Machine-learning estimates, not calculations

baddeleyite-type HfO2, Te_O substitutional defect immediately neighbouring Ba substituting for Hf by surrogate HSE06 (remark: shallow levels aren't counted) → transition level above valence band (+2/0) 2.19 eV
3C-SiC, Cl on C's site next to a vacancy of Si by ML-estimated HSE06 (remark: shallow levels aren't counted) → position of the +1/0 level above the VBM 1.61 eV
alpha-Al2O3 in R-3c, first-neighbour pair formed by the O interstitial and Cl on the O sublattice by surrogate HSE06 (remark: shallow levels aren't counted) → +2/+1 charge-state transition energy above the VBM 0.76 eV
silicon, interstitial Fe adjacent to the Ag-on-Si substitution by ML-predicted HSE06 (remark: shallow levels aren't counted) → thermodynamic +1/0 level above the valence band 0.53 eV